Machine-learning estimates, not calculations

| crystal | space group | system | functional | remark | result |
|---|---|---|---|---|---|
| α-Al2O3 | - | complex formed by B on the Al site and Si on the O site (BAl–SiO) | estimated HSE06 | shallow levels aren't counted | (0/2+) level relative to the valence band maximum 3.53 eV |
| 4H-SiC | No. 186 | complex formed by Bi on the Si site and Y on the Si site (BiSi–YSi) | ML-predicted HSE06 | shallow levels aren't counted | (2−/0) level relative to the valence band maximum 2.74 eV |
| monoclinic ZrO2 | - | complex formed by As on the Zr site and F in an interstitial position (As_{Zr}–F_{i}) | surrogate HSE06 | shallow levels aren't counted | (1+/2+) level relative to the valence band maximum 0.35 eV |
| Si | - | complex formed by Fe in an interstitial position and Ni in an interstitial position (Fe_{i}–Ni_{i}) | ML-predicted HSE06 | - | binding energy E_b (Fe_{i}^{0} + Ni_{i}^{0} ⇌ (Fe_{i}-Ni_{i})^{0}, positive = bound) 0.18 eV |
| BN | F-43m | Al on B's site next to S on N's site | ML-predicted HSE06 | - | binding energy E_b (neutral defects, positive = bound) -0.63 eV |
| diamond-cubic C | - | Sb_{i} diffusion, singly negative | ML-estimated r²SCAN | - | migration barrier 5.88 eV |
| HfZrO4 | No. 7 | complex formed by Fe on the Zr site and Mg on the Zr site (FeZr–MgZr), ordered alloy phase | estimated HSE06 | shallow levels aren't counted | acceptor ionization energy (1−/0) 1.19 eV |
| ZnO | - | complex formed by Ga on the O site and N on the O site (GaO–NO) | estimated HSE06 | - | binding energy E_b (neutral defects, positive = bound) 2.5 eV |
| β-Si3N4 | - | complex formed by Cd on the Si site and O on the N site (CdSi–ON) | ML-predicted HSE06 | shallow levels aren't counted | (0/1+) level relative to the valence band maximum 0.14 eV |
| o-HfO2 | No. 29 | complex formed by Ba on the Hf site and Zr on the Hf site (BaHf–ZrHf) | ML-predicted HSE06 | shallow levels aren't counted | (0/1+) level relative to the valence band maximum 0.73 eV |
| AlN | - | complex formed by Sn on the Al site and the Al vacancy (SnAl–VAl) | ML-HSE06 | shallow levels aren't counted | (1+/2+) level relative to the valence band maximum 0.22 eV |
| monoclinic Ga2O3 | - | complex formed by In on the Ga site and Mn in an interstitial position (In_{Ga}–Mn_{i}) | ML-estimated HSE06 | - | binding energy E_b (In_{Ga}^{0} + Mn_{i}^{1+} ⇌ (In_{Ga}-Mn_{i})^{1+}, positive = bound) 0.02 eV |